Estimates from a network trained on simulations for possibly hypothetical materials:

We ran ML-r2SCAN+rVV10 on MgCl2(0001) on top of WTe2(001) (remark: this method failed a lab check) and found that its work of separation is 0.2 J/m². We ran ML-r2SCAN+rVV10 on Ge4As2Te7(0001) on top of SrZn2As2(0001) (remark: this method failed a lab check) and found that its work of separation is 0.5 J/m². When YAlO3(110) on top of Mg(0001) is calculated with ML-r2SCAN+rVV10 (remark: this method failed a lab check), the work of separation is 1.2 J/m². When CsCl(110) on top of HfS2(0001) is calculated with ML-r2SCAN+rVV10 (remark: this method failed a lab check), the work of separation is 0.2 J/m². When MnPt(101) on top of Ba2NF(10-14) is calculated with ML-r2SCAN+rVV10 (remark: this method failed a lab check), the work of separation is 1.5 J/m². When TiSi(210) on top of cubic La2O3(110) is calculated with ML-r2SCAN+rVV10 (remark: this method failed a lab check), the work of separation is 1.3 J/m². We ran ML-r2SCAN+rVV10 on GaSb(100) on top of FeCo(110) (remark: this method failed a lab check) and found that its work of separation is 2.4 J/m². We ran ML-r2SCAN+rVV10 on CaTi2O4(001) on top of TiW(110) [bcc (110)] (remark: this method failed a lab check) and found that its work of separation is 2.7 J/m². When C2/m As2Te3(001) on I-4 Cu2ZnSnS4(001), fit 3 is calculated with ML-r2SCAN+rVV10 (remark: this method failed a lab check), the work of separation is 0.6 J/m². We ran ML-r2SCAN+rVV10 on ZrRh3(111) on top of BaO(100) (remark: this method failed a lab check) and found that its work of separation is 1.3 J/m². We ran ML-r2SCAN+rVV10 on Pt2Si3(10-10) on top of cubic CuI(100) (remark: this method failed a lab check) and found that its work of separation is 0.9 J/m². We ran ML-r2SCAN+rVV10 on CuInS2(101) on top of Sr3GaN3(0001) (remark: this method failed a lab check) and found that its work of separation is 1.1 J/m². When Fm-3m Mg2Ge(111) on Fm-3m HfO2(111) is calculated with ML-r2SCAN+rVV10 (remark: this method failed a lab check), the work of separation is 0.7 J/m². When Pm-3n V3Sn(100) on C2/c Lu2SiO5(20-1), fit 2 is calculated with ML-r2SCAN+rVV10 (remark: this method failed a lab check), the work of separation is 1.7 J/m². We ran ML-r2SCAN+rVV10 on ZnSe(110) on top of BAs(110) (remark: this method failed a lab check) and found that its work of separation is 0.8 J/m². When Fm-3m LaSb(100) on I4/mmm Sr4As2O(001) is calculated with ML-r2SCAN+rVV10 (remark: this method failed a lab check), the work of separation is 0.8 J/m². When NaF(100) on top of Ge(110) is calculated with ML-r2SCAN+rVV10 (remark: this method failed a lab check), the work of separation is 0.2 J/m². When BeSiN2(010) on top of InGaZnO4(11-20) is calculated with ML-r2SCAN+rVV10 (remark: this method failed a lab check), the work of separation is 1.9 J/m². We ran ML-r2SCAN+rVV10 on GaPO4(0001) on top of Cu3TaSe4(110) (remark: this method failed a lab check) and found that its work of separation is 1.0 J/m². We ran ML-r2SCAN+rVV10 on Fm-3m BaO(100) on Pnnm FeAs2(010) (remark: this method failed a lab check) and found that its work of separation is 0.5 J/m². When Si3Ge(112) [diamond structure (110)] on top of Cu3TaTe4(110) is calculated with ML-r2SCAN+rVV10 (remark: this method failed a lab check), the work of separation is 1.0 J/m². We ran ML-r2SCAN+rVV10 on MoP2(010) on top of Ru(0001) (remark: this method failed a lab check) and found that its work of separation is 3.3 J/m². When La2Si2O7(001) on top of InTaO4(010) is calculated with ML-r2SCAN+rVV10 (remark: this method failed a lab check), the work of separation is 1.3 J/m². We ran ML-r2SCAN+rVV10 on Mg3NF3(100) on top of InGaSb2(100) [zincblende (110)] (remark: this method failed a lab check) and found that its work of separation is 0.4 J/m². When InGaO3(10-12) on top of La2Si2O7(001) is calculated with ML-r2SCAN+rVV10 (remark: this method failed a lab check), the work of separation is 1.6 J/m². We ran ML-r2SCAN+rVV10 on SiO2(100) (P41212) on top of CaPdF6(01-12) (remark: this method failed a lab check) and found that its work of separation is 2.0 J/m². When Pm-3m MgAg(100) on Pmmn Cu3Al(021) is calculated with ML-r2SCAN+rVV10 (remark: this method failed a lab check), the work of separation is 2.3 J/m². We ran ML-r2SCAN+rVV10 on hexagonal C(0001) on top of HfW2(100) (remark: this method failed a lab check) and found that its work of separation is 1.6 J/m². When Pnma NiGe(011) on Pm-3m ScRh3(100) is calculated with ML-r2SCAN+rVV10 (remark: this method failed a lab check), the work of separation is 3.8 J/m². When BaAu2P4(001) on top of ThSe(100) is calculated with ML-r2SCAN+rVV10 (remark: this method failed a lab check), the work of separation is 1.7 J/m². When Al(100) on top of NiTiO3(0001) is calculated with ML-r2SCAN+rVV10 (remark: this method failed a lab check), the work of separation is 1.6 J/m². When ZnSe2(100) on top of BeS(110) is calculated with ML-r2SCAN+rVV10 (remark: this method failed a lab check), the work of separation is 0.3 J/m².